Surrogate-model predictions

- FePd(001)/CuBr(111)A: ML-r2SCAN+rVV10 (remark: this method failed a lab check: work of separation) work of separation 1.45 J/m²
- Pm-3m MgAg(111) on Cmcm YGe3(001): ML-r2SCAN+rVV10 work of separation 1.76 J/m²
- TmTl(100)/Bi₂Te₃(0001): ML-r2SCAN+rVV10 (remark: this method failed a lab check: work of separation) work of separation 2.15 J/m²
- WC(112̄0)/NbRu(101): ML-r2SCAN+rVV10 work of separation 5.01 J/m²
- TiB₂(101̄2)/Cr₃Si(110): ML-r2SCAN+rVV10 work of separation 5.36 J/m²
- P4/mbm Ta3B2(110) on Pm-3m TiIr3(110): ML-r2SCAN+rVV10 work of separation 5.68 J/m²
- Pt₂Si(112)/OsSb₂(110): ML-r2SCAN+rVV10 (remark: this method failed a lab check: work of separation) work of separation 1.69 J/m²
- AgAlSe₂(101)/CuGaTe₂(110): ML-r2SCAN+rVV10 work of separation 0.31 J/m²
- Cs₂PtC₂(112̄0)/trigonal SiO₂(101̄0): ML-r2SCAN+rVV10 work of separation 1.34 J/m²
- P63/mcm Sc5Si3(10-10) on Fm-3m Ir(100): ML-r2SCAN+rVV10 work of separation 5.57 J/m²
- BaMoO₃(111)/Nb₃Si₂(100): ML-r2SCAN+rVV10 work of separation 3.31 J/m²
- MgB₂(101̄1)/PtGe₂(010): ML-r2SCAN+rVV10 work of separation 1.91 J/m²
- P4/nmm BaHCl(001) on F-43m ZnTe(100): ML-r2SCAN+rVV10 work of separation 0.44 J/m²
- ZrRu(100)/V₃Ge(110): ML-r2SCAN+rVV10 work of separation 5.46 J/m²
- ZrAl₃(101)/V(100): ML-r2SCAN+rVV10 work of separation 3.65 J/m²
- SrMg(100)/PdCu₃(100): ML-r2SCAN+rVV10 work of separation 2.53 J/m²
- Fd-3m LiZn(100) on P4/mmm Ba2Nb5O9(001): ML-r2SCAN+rVV10 work of separation 1.69 J/m²
- CuAl2-structured Ta₂Si(101) covered by Ag(111): ML-r2SCAN+rVV10 (remark: this method has passed no lab check, and failed one on pairs that react) work of separation 2.5 J/m²
- HoRh(110)/PdAs₂(100): ML-r2SCAN+rVV10 work of separation 2.57 J/m²
- P4/nmm SrTiN2(001) on I-42d CaGeN2(001): ML-r2SCAN+rVV10 work of separation 1.78 J/m²
- CoSi₂(110)/Tc(101̄1): ML-r2SCAN+rVV10 work of separation 4.74 J/m²
- Pm-3m LuPd(110) on I-42d CuInSe2(110): ML-r2SCAN+rVV10 (remark: this method failed a lab check: work of separation) work of separation 1.83 J/m²
- ScPt(110)/RuSi(110): ML-r2SCAN+rVV10 (remark: this method failed a lab check: work of separation) work of separation 3.68 J/m²
- Im-3m Mo(110) on Immm Na2PtO2(001): ML-r2SCAN+rVV10 (remark: this method failed a lab check: work of separation) work of separation 1.43 J/m²
- MgF₂(100)/Ca₂Si(001): ML-r2SCAN+rVV10 work of separation 0.77 J/m²
- Rh(110)/Fe₃Al₂Si₄(021): ML-r2SCAN+rVV10 work of separation 4.95 J/m²
- Au(110)/LaB₆(111): ML-r2SCAN+rVV10 work of separation 1.82 J/m²
- ZnSe(110)/cubic La₂O₃(110): ML-r2SCAN+rVV10 work of separation 1.19 J/m²
- P63/mmc Re(10-10) on Pm-3m TmMg(100): ML-r2SCAN+rVV10 work of separation 3.6 J/m²
- Hf₃AlN(001)/Y₂Si₂O₇(110): ML-r2SCAN+rVV10 (remark: this method failed a lab check: work of separation) work of separation 1.73 J/m²
- Rb₂Se₃(110)/Ca₄As₂O(101): ML-r2SCAN+rVV10 work of separation 0.76 J/m²
- GaAs(110)/CaMg₂Bi₂(0001): ML-r2SCAN+rVV10 work of separation 0.76 J/m²